Values estimated by a neural network for materials that may not exist (not calculations):

## tetragonal Y8Au5Ag (I-4)
ML-r2SCAN meta-GGA results
cohesive energy: 4.52 eV atom⁻¹